Sr2CuTe0.57W0.43O6; ML-estimated Debye temperature; 391 K
At ambient conditions the ML-estimated Debye temperature of FeMgP0.78Si0.22 is 578 K.
The ML-estimated Debye temperature θ_D of Ta11Pd5O30 is usually quoted as 429 kelvin.
TePPt has an ML-estimated Debye characteristic temperature of 402 K at room temperature.
Hi all, just a reminder that the ML-estimated Debye temperature of Ni2BaB2 is 340 kelvins.
Panel (b): Ta0.02Nb0.98Se2, room-temperature ML-estimated Debye temperature 227 K.
Chapter 3 focuses on Hf6Cu8Ni2O3, with an ML-estimated Debye temperature of 320 K.
At 300 K, In5Pd6Er3 has an ML-estimated Debye temperature of 225 K.
Re: ML-estimated characteristic Debye temperature of LaZn3Re4O12
It's 394 K.
In addition, the ML-estimated Debye temperature of AlLaC is 360 K.
The ML-estimated Debye θ of Eu0.96Ba0.04O (room temperature) is 350 K.
At room temperature, Ir6Au6C has an ML-estimated Debye temperature Θ_D of 228 kelvin.